Output of a DFT surrogate for known or invented materials (not first-principles results):

When Fd-3m C(100) on Fm-3m PbS(100), fit 2 is calculated with ML-r2SCAN+rVV10 with HSE06 band edges, the valence-band edge of the film above that of the substrate is -1.14 eV.